Machine-learning estimates, not calculations

hexagonal magnesium (10-10)/monoclinic Nb6C5 (11-1) interface / ML-r2SCAN+rVV10 / work of interfacial separation 2.99 J/m²
monoclinic cobalt monogermanide (001)/trigonal hafnium ditelluride (0001) interface / ML-r2SCAN+rVV10 / work of interfacial separation 1.28 J/m²
tetragonal zirconium silicon selenide (001)/orthorhombic SrGd2O4 (001) interface / ML-r2SCAN+rVV10 (remark: this method failed a lab check: work of separation) / work of interfacial separation 0.47 J/m²
CsCl-type VTc (100)/cubic hafnium carbide (100) interface / ML-r2SCAN+rVV10 / work of interfacial separation 3.95 J/m²
β-DyH2 (110)/hexagonal titanium diboride (10-11) interface / ML-r2SCAN+rVV10 / work of interfacial separation 2.08 J/m²
cubic yttrium dihydride (110)/orthorhombic titanium monosilicide (110) interface / ML-r2SCAN+rVV10 / work of interfacial separation 2.06 J/m²
hexagonal titanium (10-10)/tetragonal barium calcium tungstate (001) interface / ML-r2SCAN+rVV10 (remark: this method failed a lab check: work of separation) / work of interfacial separation 2.61 J/m²
Pd(111) on LiCl(001) (rock salt structure) / ML-r2SCAN+rVV10 (remark: this method failed a lab check: a work of adhesion's change between two substrates) / work of separation (WoS) 0.58 J/m²
tetragonal niobium phosphide (001)/orthorhombic Rb2P3 (111) interface / ML-r2SCAN+rVV10 (remark: this method failed a lab check: work of separation) / work of interfacial separation 1.98 J/m²
cubic yttrium nitride (100)/rhombohedral KErTe2 (10-11) interface / ML-r2SCAN+rVV10 / work of interfacial separation 0.36 J/m²
Fm-3m Co2MnSi(211) on I4/mmm In(101) / ML-r2SCAN+rVV10 / work of interfacial separation 2.35 J/m²
hexagonal YCu5 (10-10)/rhombohedral cadmium cyanamide (11-20) interface / ML-r2SCAN+rVV10 (remark: this method failed a lab check: work of separation) / work of interfacial separation 1.83 J/m²
R-3m B13C2(01-15) on P4/mmm MnPt(101) / ML-r2SCAN+rVV10 / work of interfacial separation 3.38 J/m²
orthorhombic AuSn4 (110)/rhombohedral PtTe (0001) interface / ML-r2SCAN+rVV10 / work of interfacial separation 0.62 J/m²
hexagonal hafnium (10-10)/rhombohedral magnesium cyanamide (01-12) interface / ML-r2SCAN+rVV10 (remark: this method failed a lab check: work of separation) / work of interfacial separation 1.79 J/m²
P-3m1 Sc2C(0001) on Cmc21 Si2N2O(010) / ML-r2SCAN+rVV10 (remark: this method failed a lab check: work of separation) / work of interfacial separation 3.12 J/m²
Pnma Pt2Ge3(100) on Cmmm Ta5B6(010) / ML-r2SCAN+rVV10 / work of interfacial separation 4.01 J/m²
orthorhombic niobium monoboride (111)/fcc copper (100) interface / ML-r2SCAN+rVV10 / work of interfacial separation 3.61 J/m²
orthorhombic yttrium monosilicide (010)/cubic YPd3 (110) interface / ML-r2SCAN+rVV10 / work of interfacial separation 3.57 J/m²
trigonal silicon nitride (10-10)/rhombohedral Ba3As2O8 (01-12) interface / ML-r2SCAN+rVV10 / work of interfacial separation 2.23 J/m²
P63/mmc Tm(10-10) on Fm-3m TiN(100) / ML-r2SCAN+rVV10 / work of interfacial separation 2.41 J/m²
delafossite PtCoO2 (01-12)/B2 thorium monotelluride (110) interface / ML-r2SCAN+rVV10 / work of interfacial separation 2.92 J/m²
cubic cesium lead bromide (110)/calcium ferrite-type strontium indate (001) interface / ML-r2SCAN+rVV10 / work of interfacial separation 0.8 J/m²
hexagonal strontium (10-11)/trigonal CaZn2As2 (10-11) interface / ML-r2SCAN+rVV10 (remark: this method failed a lab check: work of separation) / work of interfacial separation 1.33 J/m²
body-centered cubic potassium (110)/cubic zirconia (110) interface / ML-r2SCAN+rVV10 (remark: this method failed a lab check: work of separation) / work of interfacial separation 0.52 J/m²
hexagonal zinc oxide (0001)B/tetragonal bismuth oxyselenide (112) interface / ML-r2SCAN+rVV10 / work of interfacial separation 1.69 J/m²
hexagonal rhenium (10-11)/orthorhombic AlGaN2 (010) [wurtzite (10-10)] interface / ML-r2SCAN+rVV10 (remark: this method failed a lab check: work of separation) / work of interfacial separation 3.54 J/m²
monoclinic zirconium tritelluride (001)/cubic sodium selenide (111) interface / ML-r2SCAN+rVV10 (remark: this method failed a lab check: work of separation) / work of interfacial separation 0.28 J/m²
gold (111) on top of yttrium monosilicide (111) (CrB type) / ML-r2SCAN+rVV10 (remark: this method has passed no lab check, and failed one on pairs that react) / work of separation (WoS) 2.24 J/m²
cubic titanium carbide (100)/β-BeO2H2 (011) interface / ML-r2SCAN+rVV10 (remark: this method failed a lab check: work of separation) / work of interfacial separation 0.51 J/m²
Cmcm ZrSi(010) on P-3m1 Ti2O(0001) / ML-r2SCAN+rVV10 / work of interfacial separation 4.39 J/m²
Fm-3m ZrO2(110) on Pnna SnWO4(010) / ML-r2SCAN+rVV10 / work of interfacial separation 1.34 J/m²